Estimated by a model fitted to DFT

We ran ML-predicted r2SCAN+rVV10 on NbSe3(001) (P2_1/m)/Sr2SnS4(100) (Ama2) (remark: this method failed a lab check: work of separation) and found that its interfacial work of separation is 0.38 J/m^2.